Estimates for ideal, clean interfaces

| Compound | Theory | Remark | Work of separation [J m-2] |
|---|---|---|---|
| TiAl3 (112) (I4/mmm) grown on HfSi (210) (Pnma) | ML-predicted r2SCAN+rVV10 | - | 3.06 |
| Fe (110)/Mo-ended SrMoO3 (001) stack | ML-predicted r2SCAN+rVV10 | this method has passed no lab check, and failed one on pairs that react | 2.85 |
| TaC (100) (Fm-3m) grown on ZrTe3 (10-1) (P21/m) | ML-predicted r2SCAN+rVV10 | - | 0.98 |
| Cr3Si (100) (Pm-3n) grown on KBr (110) (Fm-3m) | ML-predicted r2SCAN+rVV10 | this method failed a lab check: work of separation | 0.88 |
| SrSn (111) (Cmcm) grown on CoPt (001) (P4/mmm) | ML-predicted r2SCAN+rVV10 | - | 2.81 |
| NbIr (101) (P4/mmm) grown on ScS (100) (Fm-3m) | ML-predicted r2SCAN+rVV10 | - | 2.05 |
| Gd2Sn2O7 (110) (Fd-3m) grown on Sr3SiO (100) (Pnma) | ML-predicted r2SCAN+rVV10 | - | 1.29 |
| I4/mmm In(101) on Cm ScAl3N4(010) [wurtzite (11-20)] | ML-predicted r2SCAN+rVV10 | this method failed a lab check: work of separation | 0.94 |
| Fm-3m NbN(100) on P-3m1 Ag2BaS2(0001) | ML-predicted r2SCAN+rVV10 | this method failed a lab check: work of separation | 0.98 |
| Ag3Sn (001) (Pmmn) grown on Zr (10-10) (P63/mmc) | ML-predicted r2SCAN+rVV10 | - | 2.67 |
| K2PdCl4 (001) (P4/mmm) grown on NaI (100) (Fm-3m) | ML-predicted r2SCAN+rVV10 | - | 0.18 |
| Nb3B2 (110) (P4/mbm) grown on Ca4P2O (001) (I4/mmm) | ML-predicted r2SCAN+rVV10 | this method failed a lab check: work of separation | 1.7 |